# Values estimated by a neural network for real and hypothetical materials

[ML-r2SCAN meta-GGA] ZrRh2PtB (P4/mmm): spectral reflectance R(λ) at 633 nm = 49 %
[ML-r2SCAN meta-GGA] Ba₅Pt₂Au₅ (C2/m): spectral reflectance R(λ) at 633 nm = 41 %
[ML-r2SCAN meta-GGA] Ti2Ni3In (P63/mmc): spectral reflectance R(λ) at 633 nm = 58 %
[ML-r2SCAN meta-GGA] CrPtAlIr (Pmm2): spectral reflectance R(λ) at 633 nm = 55 %
[ML-r2SCAN meta-GGA] Hf₃Co₂Pt (P4/mmm): spectral reflectance R(λ) at 633 nm = 45 %
[ML-r2SCAN meta-GGA] Ti2HfIn3 (Cmmm): spectral reflectance R(λ) at 633 nm = 50 %
[ML-r2SCAN meta-GGA] Y₂Ir₄Ga₃Sn (P-4m2): spectral reflectance R(λ) at 633 nm = 54 %
[ML-r2SCAN meta-GGA] ScNbCo₂₁B₆ (Fm-3m): spectral reflectance R(λ) at 633 nm = 59 %